Values estimated by a neural network (not simulated directly).

With ML-r²SCAN, we obtain for a-SiO₂/(Gd,Lu)O_x/a-HfO₂ (Gd:Lu = 75:25 in the interlayer) (remark: a learned potential made the glass; this method failed a lab check; the HfO2 is largely crystalline) a shift in threshold voltage of -0.39 V.